Approximate values from a learned model for known or invented materials (not first-principles results)

Calculations on the (10-12) surface of LaZr15As13 (space group P-3m1) with ML-r2SCAN yield a work function Φ of 3.49 eV.

Calculations on trigonal Ta2N (10-10) on a hexagonal AlN (10-10) substrate with ML-r2SCAN+rVV10 with HSE06 band edges (remark: this method failed a lab check) yield a ΦBn of 2.68 eV.

Calculations on Ca2Tl2TiS4 (space group I-42m) with ML-r2SCAN+rVV10 yield a mh of 2.60 m0.

Calculations on TiGaAl2 (space group I4/mmm) with ML-r2SCAN yield a predicted electronic band gap of 0.00 eV.

With ML-r2SCAN+rVV10, we obtain for the cesium thallium oxide Cs12Tl3O5 (space group P321) a formation energy from the elements of -0.95 eV/atom.

Calculations on amorphous Au56Fe44 oxide with ML-r2SCAN with HSE06's shift (remark: a learned potential made the glass; this method failed a lab check) yield a predicted E_Tauc of 3.20 eV.

With ML-RPBE, we obtain for the (112) Al4 Ca2 Co3 O8 Se4 V1 surface (space group Fddd) a RPBE adsorption energy of N of 0.34 eV.

With ML-HSE06 + SOC, we obtain for Ga0.5In0.5P/Ga0.5Al0.5Sb, coherently strained to (001)-oriented InAs (remark: this method failed a lab check) a band offset VBM(In0.5Ga0.5P) − VBM(Al0.5Ga0.5Sb) of -0.48 eV.

Calculations on Cr1 O7 P2 Pb1 (space group Pmn21) with ML-r2SCAN+U and PBEsol+U yield an εs of 13.8.

With ML-r2SCAN, we obtain for Lu4GeS2 (space group Cmcm) a shear modulus G of 48.3 GPa.

With ML-r2SCAN, we obtain for the hafnium iron cobalt carbide Hf3Fe2Co4C6 (space group P-43m) a bulk elastic modulus of 232 GPa.

Calculations on glassy (Ta2O5)0.48(Ga2O3)0.37(Al2O3)0.15 with ML-r2SCAN+rVV10 (remark: a learned potential made the glass) yield a formation energy E_f of -2.71 eV/atom.

With ML-r2SCAN, we obtain for the Al2O3–crystalline Hf3Nb interface, with 2 O/nm² at the interface (remark: a learned potential made the glass) an unrelaxed work of adhesion of 3.35 J/m2.

Calculations on amorphous Ge12Sn19Si10Te59 with ML-r2SCAN with HSE06's shift (remark: a learned potential made the glass; this method failed a lab check) yield a predicted E_Tauc of 0.54 eV.

Calculations on a Ca monovacancy (V_Ca) in Ca-Zn-Bi compound CaZn2Bi2 (space group P-3m1) with ML-HSE06 (remark: further charges may be stable) yield an ε(0/-1) − Ev of 0.02 eV.

Calculations on the ZrO2–Re3Mn interface with ML-r2SCAN (remark: a learned potential made the glass; this method failed a lab check) yield an effective work function of 4.21 eV.

Calculations on Pt and In on each other's sites in Pt3In (space group Pm-3m) (charge: 0) with ML-r2SCAN yield a site-exchange energy for two neighboring atoms of 1.46 eV.

Calculations on Nb on Mg's site in BaMg3(CO3)4 (space group R32) (in the growth that favours it most) with ML-r2SCAN with HSE06 band edges (remark: further charges may be stable) yield a formation energy for EF in the middle of the band gap of 2.28 eV.

Calculations on the (010) surface plane of yttrium aluminum oxide YAlO3 (space group Pnma) (from the bulk band edges) with ML-r2SCAN yield an ionization energy of 5.92 eV.

Calculations on amorphous Ta0.7Dy0.3O2.2 on SiGe3 with ML-r2SCAN with hybrid band edges (remark: a learned potential made the glass; this method failed a lab check; 4f levels left out) yield a conduction band offset (Ta0.7Dy0.3O2.2 relative to SiGe3) of 1.64 eV.

Calculations on the potassium gallium molybdenum oxide KGaMoO5 (space group C2/c) with ML-HSE06 yield an εs of 26.3.

With ML-HSE06, we obtain for Ge1 Ni1 S4 Ta1 (space group P31m) a predicted electronic band gap of 0.00 eV.

With ML-r2SCAN+U and HSE06, we obtain for the strontium manganese oxide Sr4Mn3O10 (space group Cmce) an εs of 21.9.

With ML-r2SCAN with HSE06 band edges, we obtain for the GaN (000-1)/RhGe interface (remark: this method failed a lab check) a ΦBn of 1.10 eV.